Rough figures, taken from calculations and perturbed at random

## Sc2O3 in Ia-3, Zn migration by the interstitial mechanism, bixbyite, charge +2
approximate r2SCAN results
long-range migration barrier (in all three dimensions): 0.42 eV